Estimates for ideal, clean interfaces

interface between CuPd (110) and AlF$_3$ (10$\bar{1}$0) by ML-estimated r²SCAN+rVV10 (remark: this method failed a lab check: a work of adhesion's change between two substrates) -> work of separation (WoS) 0.27 J/m^2
trigonal Ta$_2$C (01$\bar{1}$1) grown on orthorhombic Sn$_2$S$_3$ (101) by ML-estimated r²SCAN+rVV10 (remark: this method failed a lab check: work of separation) -> work of interfacial separation 1.61 J/m^2
cubic Ti$_2$C (110) grown on tetragonal Cu$_2$ZnGeSe$_4$ (101) by ML-estimated r²SCAN+rVV10 (remark: this method failed a lab check: work of separation) -> work of interfacial separation 3.57 J/m^2
Pm-3m LuMg(100) on P6/mmm ScB2(11-20) by ML-estimated r²SCAN+rVV10 -> work of interfacial separation 3.41 J/m^2
cubic Ni$_3$Si (110) grown on rhombohedral NaHF$_2$ (01$\bar{1}$2) by ML-estimated r²SCAN+rVV10 (remark: this method failed a lab check: work of separation) -> work of interfacial separation 0.83 J/m^2
I41/amd TiO2(112) on Pm-3m CsPbBr3(100) by ML-estimated r²SCAN+rVV10 -> work of interfacial separation 0.37 J/m^2
interface between Pb (001) and MgO (110) by ML-estimated r²SCAN+rVV10 (remark: this method failed a lab check: a work of adhesion's change between two substrates) -> work of separation (WoS) 0.79 J/m^2
cubic Fe (111) grown on cubic PbS (111) by ML-estimated r²SCAN+rVV10 (remark: this method failed a lab check: work of separation) -> work of interfacial separation 1.79 J/m^2
cubic ScNiSb (110) grown on orthorhombic Ca$_2$Si (011) by ML-estimated r²SCAN+rVV10 -> work of interfacial separation 1.48 J/m^2
RbLaS2(0001) covered by Tb(0001) by ML-estimated r²SCAN+rVV10 (remark: this method failed a lab check: work of separation) -> work of interfacial separation 0.01 J/m^2
P-6m2 WN(10-12) on F-43m InP(110) by ML-estimated r²SCAN+rVV10 (remark: this method failed a lab check: work of separation) -> work of interfacial separation 2.77 J/m^2
cubic MgAl$_2$O$_4$ (110) grown on cubic Cu$_3$NbS$_4$ (110) by ML-estimated r²SCAN+rVV10 -> work of interfacial separation 1.25 J/m^2
tetragonal LaOF (100) grown on rhombohedral CuGaO$_2$ (01$\bar{1}$2) by ML-estimated r²SCAN+rVV10 -> work of interfacial separation 0.84 J/m^2
orthorhombic CoB (110) grown on cubic ScPd$_3$ (100) by ML-estimated r²SCAN+rVV10 -> work of interfacial separation 3.99 J/m^2
tetragonal SnO$_2$ (100) grown on cubic Li$_2$AgSb (110) by ML-estimated r²SCAN+rVV10 -> work of interfacial separation 1.47 J/m^2
tetragonal NbAs (001) grown on monoclinic ZrSe$_3$ (001) by ML-estimated r²SCAN+rVV10 (remark: this method failed a lab check: work of separation) -> work of interfacial separation 2.28 J/m^2